Fm-3m TaC (100) on F-43m CuI (110) was studied in ML-r2SCAN+rVV10 (remark: this method failed a lab check), where its work of separation per unit area equals 0.64 J/m².
P63/mmc WS2(0001) on P21/c Pt5Se4(001) was studied in ML-r2SCAN+rVV10 (remark: this method failed a lab check), where its work of separation per unit area equals 0.35 J/m².
P6_222 NbSi2 (0001) on Fm-3m SrSe (100) was studied in ML-r2SCAN+rVV10 (remark: this method failed a lab check), where its work of separation per unit area equals 0.92 J/m².
Within ML-r2SCAN+rVV10, Fm-3m PbSe(110) on Fm-3m Au(111) (remark: this method failed a lab check) is found to have a work of separation per unit area of 1.10 J/m².